ML estimates for possibly hypothetical materials.

We ran ML-r2SCAN on SnP2S6 [P42/m, #84] (at 300 K) and found that its ω at 50% κph accumulation is 35.0 cm-1.
When LiAuF6 [R-3, #148] (at 300 K) is calculated with ML-r2SCAN, the ω at 50% κph accumulation is 42.9 cm-1.
We ran ML-r²SCAN+U on Ba2Ca4TiMn2AlO13 [Fm-3m, #225] (at 300 K) and found that its ω at 50% κph accumulation is 78.7 cm-1.
We ran ML-r²SCAN+rVV10 on Cs4VSe4 [P-421c, #114] (at 300 K) and found that its ω at 50% κph accumulation is 18.5 cm-1.
We ran ML-r²SCAN+U on V2FeO5 [Pnma] (at 300 K) and found that its ω at 50% κph accumulation is 71.0 cm-1.
When SrInON [Pmc21, #26] (at 300 K) is calculated with ML-r2SCAN, the ω at 50% κph accumulation is 58.2 cm-1.
We ran ML-r2SCAN on Be2GeSiAs4 [I-4, #82] (at 300 K) and found that its ω at 50% κph accumulation is 67.5 cm-1.
We ran ML-r2SCAN on Cu2InAlSe4 [I-42m] (at 300 K) and found that its ω at 50% κph accumulation is 27.8 cm-1.
We ran ML-r2SCAN on SmAgS2 [P21/c, #14] (at 300 K) and found that its ω at 50% κph accumulation is 31.6 cm-1.
We ran ML-r2SCAN on CaVZnO3F3 [P21/m, #11] (at 300 K) and found that its ω at 50% κph accumulation is 69.5 cm-1.
We ran ML-r2SCAN on Nb2Co2InSb [I-42d, #122] (at 300 K) and found that its ω at 50% κph accumulation is 79.9 cm-1.
We ran ML-r2SCAN on ScTi4Al3O14 [R3, #146] (at 300 K) and found that its ω at 50% κph accumulation is 84.8 cm-1.
We ran ML-r2SCAN on Ca2Hf7O16 [R-3] (at 300 K) and found that its ω at 50% κph accumulation is 57.5 cm-1.
When K6Ca2ZnBi4 [P21/c, #14] (at 300 K) is calculated with ML-r²SCAN+rVV10, the ω at 50% κph accumulation is 18.7 cm-1.
When WMo3Se4O4 [P3m1] (at 300 K) is calculated with ML-r²SCAN+rVV10, the ω at 50% κph accumulation is 84.5 cm-1.
We ran ML-r²SCAN+rVV10 on Rb6CoS4 [P63mc] (at 300 K) and found that its ω at 50% κph accumulation is 26.1 cm-1.
When HgAl2Te4 [Fd-3m] (at 300 K) is calculated with ML-r2SCAN, the ω at 50% κph accumulation is 27.0 cm-1.
We ran ML-r²SCAN+rVV10 on TlBiTe2 [R-3m, #166] (at 300 K) and found that its ω at 50% κph accumulation is 29.5 cm-1.
When SbVAsO6 [P42nm, #102] (at 300 K) is calculated with ML-r²SCAN+U, the ω at 50% κph accumulation is 94 cm-1.
When K2SrSi2O6 [C2/m, #12] (at 300 K) is calculated with ML-r2SCAN, the ω at 50% κph accumulation is 67.7 cm-1.
When CeSbTe3 [Pnma, #62] (at 300 K) is calculated with ML-r²SCAN+rVV10, the ω at 50% κph accumulation is 31.6 cm-1.
We ran ML-r²SCAN+U on Na6Fe8PtO16 [Amm2, #38] (at 300 K) and found that its ω at 50% κph accumulation is 62.9 cm-1.
We ran ML-r2SCAN on AgCrSiSe4 [Imma, #74] (at 300 K) and found that its ω at 50% κph accumulation is 33.8 cm-1.
We ran ML-r²SCAN+rVV10 on Sr2S3 [I41md, #109] (at 300 K) and found that its ω at 50% κph accumulation is 49.6 cm-1.
When MnPS3 [P21/c] (at 300 K) is calculated with ML-r²SCAN+rVV10, the ω at 50% κph accumulation is 42.7 cm-1.
When ZnNiFeGaO5 [Pm, #6] (at 300 K) is calculated with ML-r²SCAN+U, the ω at 50% κph accumulation is 65.5 cm-1.
We ran ML-r2SCAN on LiInZrO4 [Pnma, #62] (at 300 K) and found that its ω at 50% κph accumulation is 60.6 cm-1.
We ran ML-r²SCAN+U on BaMn(SO4)2 [R-3, #148] (at 300 K) and found that its ω at 50% κph accumulation is 54.5 cm-1.
When SnGeS [Pmn21, #31] (at 300 K) is calculated with ML-r2SCAN, the ω at 50% κph accumulation is 46.9 cm-1.
When Mg2CaCdSe4 [I-42m, #121] (at 300 K) is calculated with ML-r²SCAN+rVV10, the ω at 50% κph accumulation is 40.8 cm-1.
When GeH2TeO6 [P1, #1] (at 300 K) is calculated with ML-r2SCAN, the ω at 50% κph accumulation is 63.2 cm-1.
When SrY2TiN4 [Cmcm, #63] (at 300 K) is calculated with ML-r2SCAN, the ω at 50% κph accumulation is 77.8 cm-1.